Within ML-r²SCAN, amorphous Si0.76Mg0.24O1.258N0.334 (remark: a learned potential made the glass) is found to have an energy of formation per atom of -2.46 eV per atom.
Within ML-r²SCAN, amorphous La42Si37Mg21 oxide (remark: a learned potential made the glass) is found to have an energy of formation per atom of -3.32 eV per atom.
amorphous Ti0.56Si0.37Ta0.07O1.239N0.531 was studied in ML-r²SCAN (remark: a learned potential made the glass), where its energy of formation per atom equals -2.32 eV per atom.
amorphous As79Mg21 oxide was studied in ML-r²SCAN (remark: a learned potential made the glass), where its energy of formation per atom equals -2.05 eV per atom.
Within ML-r²SCAN, amorphous Sc0.54Al0.32La0.14O1.054N0.297 (remark: a learned potential made the glass) is found to have an energy of formation per atom of -2.95 eV per atom.
amorphous Sb11As10Si5S74 was studied in ML-r2SCAN+D3 (remark: a learned potential made the glass), where its energy of formation per atom equals -0.12 eV per atom.
amorphous S51Sc28La21 oxynitride with 21% N was studied in ML-r²SCAN (remark: a learned potential made the glass), where its energy of formation per atom equals -2.58 eV per atom.
Within ML-r²SCAN, amorphous Si47Al36Y17 oxide (remark: a learned potential made the glass) is found to have an energy of formation per atom of -3.14 eV per atom.
amorphous Si0.87Y0.13O1.336N0.399 was studied in ML-r²SCAN (remark: a learned potential made the glass), where its energy of formation per atom equals -2.51 eV per atom.
amorphous As35Sb9Se31Te25 was studied in ML-r2SCAN+D3 (remark: a learned potential made the glass), where its energy of formation per atom equals 0.02 eV per atom.
Within ML-r²SCAN, amorphous Si0.88La0.1Y0.02O1.34N0.4 (remark: a learned potential made the glass) is found to have an energy of formation per atom of -2.50 eV per atom.
Within ML-r²SCAN, amorphous Si0.64Y0.21Al0.15O1.61N0.14 (remark: a learned potential made the glass) is found to have an energy of formation per atom of -2.95 eV per atom.
amorphous 41La2O3-30Y2O3-29Ta2O5 (mol%) was studied in ML-r²SCAN (remark: a learned potential made the glass), where its energy of formation per atom equals -3.39 eV per atom.
amorphous Si0.5Al0.26Ta0.16Sr0.08O1.407N0.309 was studied in ML-r²SCAN (remark: a learned potential made the glass), where its energy of formation per atom equals -2.62 eV per atom.
amorphous 61.1SiO2-25.7Y2O3-13.2Al2O3 (mol%) was studied in ML-r²SCAN (remark: a learned potential made the glass), where its energy of formation per atom equals -3.30 eV per atom.
Within ML-r²SCAN, amorphous 38.9Y2O3-61.1SiO2 (mol%) (remark: a learned potential made the glass) is found to have an energy of formation per atom of -3.43 eV per atom.
amorphous Sr53As47 oxynitride with 13% N was studied in ML-r²SCAN (remark: a learned potential made the glass), where its energy of formation per atom equals -2.40 eV per atom.
amorphous As30Ge10Se41Te19 was studied in ML-r2SCAN+D3 (remark: a learned potential made the glass), where its energy of formation per atom equals -0.01 eV per atom.
Within ML-r2SCAN+D3, amorphous Ga49Te6S45 (remark: a learned potential made the glass) is found to have an energy of formation per atom of -0.66 eV per atom.
Within ML-r2SCAN+D3, amorphous Si17Ge3Se80 (remark: a learned potential made the glass) is found to have an energy of formation per atom of -0.18 eV per atom.
Within ML-r²SCAN, amorphous 27.4La2O3-51.9SiO2-20.7Al2O3 (mol%) (remark: a learned potential made the glass) is found to have an energy of formation per atom of -3.32 eV per atom.
Within ML-r²SCAN, amorphous La57Si43 oxynitride with 24% N (remark: a learned potential made the glass) is found to have an energy of formation per atom of -2.92 eV per atom.
Within ML-r²SCAN, amorphous Si51Ti26O23 oxynitride with 9% N (remark: a learned potential made the glass) is found to have an energy of formation per atom of -2.79 eV per atom.
amorphous As42Se21Ga37 was studied in ML-r2SCAN+D3 (remark: a learned potential made the glass), where its energy of formation per atom equals -0.34 eV per atom.